Surrogate-model predictions for known or invented materials:

- CaAg2P4O12 (P4/nbm): ML-DFT-r2SCAN Poisson ratio 0.325